ML-r2SCAN and r2SCAN+rVV10 predicts that Ba2Zn2GeTeO4 [No. 62] has a static dielectric constant of 14.
ML-r2SCAN0 gives Fr3YF6 [No. 14] a static dielectric constant of 9.
ML-r2SCAN gives CsCu2VTe4 [No. 40] a static dielectric constant of 11.
ML-r2SCAN predicts that ScFe(AsO4)2 [Imm2] has a static dielectric constant of 14.
ML-r2SCAN+U+rVV10 and HSE06 gives Ba2MnCl6 [No. 14] a static dielectric constant of 8.
ML-r2SCAN predicts that La4As2O4S5 [P1] has a static dielectric constant of 18.
ML-r2SCAN predicts that Zn2La2O5 [No. 62] has a static dielectric constant of 25.
ML-r2SCAN+rVV10 gives CsRbPdH2 [No. 160] a static dielectric constant of 8.